A fitted model's guesses for possibly hypothetical materials:

crystal  symmetry  system  functional  result
Ca2Ba3C2N6  No. 15  at 300 K  ML-DFT-r2SCAN  thermal diffusivity of the lattice 0.7 mm²/s
Ga2Mg4Te5S2  No. 26  -  ML-DFT-r2SCAN  F_vib including zero-point energy at 50 K 30 meV per atom